Properties predicted by machine learning:

ML-r2SCAN+rVV10 run on Cu(100) [Fm-3m]/ScBO3(10-14) [R-3c] stack (remark: this method failed a lab check) finished: work per unit area to separate the interface into two free surfaces = 0.8 J/m2